Machine-learning estimates for possibly hypothetical materials (not calculations):

Calculations on scandium oxide hydroxide (I4/m, #87) (at 300 K) with ML-r²SCAN+U yield a κ_lat without phonon-isotope scattering of 10.9 W/(m K).

With ML-r²SCAN+rVV10, we obtain for Ca₂O₂SbP (P6̄m2, #187) (at 300 K) a κ_lat without phonon-isotope scattering of 4.6 W/(m K).

Calculations on manganese(II) chromite (Fd3̄m, #227) (at 300 K) with ML-r²SCAN+U yield a κ_lat without phonon-isotope scattering of 38 W/(m K).

With ML-r²SCAN+rVV10, we obtain for magnesium selenide (Fm3̄m, #225) (at 300 K) a κ_lat without phonon-isotope scattering of 11.3 W/(m K).

With ML-r²SCAN+rVV10, we obtain for nickel hexathiohypodiphosphate (R3̄, #148) (at 300 K) a κ_lat without phonon-isotope scattering of 9.4 W/(m K).

Calculations on BaCu₂Se₄ (barium copper selenide) (Fmmm, #69) (temperature: 300) with ML-r2SCAN meta-GGA yield an average LTC at 300 K excluding isotope scattering, from r2SCAN Boltzmann transport calculations of 1.49 W/(m K).

Calculations on KSmP₂S₆ (P2₁, #4) with ML-r²SCAN+rVV10 yield an average LTC at 300 K excluding isotope scattering, from r2SCAN Boltzmann transport calculations of 1.06 W/(m K).

With ML-r2SCAN meta-GGA, we obtain for Mg3ZnIn4O10 (P-1) (at 300 K) a κ_lat without phonon-isotope scattering of 8.1 W/(m K).